ML estimates for possibly hypothetical materials

[ML-r²SCAN] monoclinic DyHCl2 in P2_1/m: electron band mass = 1.63 m0
[ML-r²SCAN] rhombohedral RbRhO2 in R-3m: electron band mass = 0.94 m0